TaSbSe4O12 (space group Cm) was studied in ML-r2SCAN+U shifted to the HSE06 gap, where its long-wavelength birefringence equals 0.099.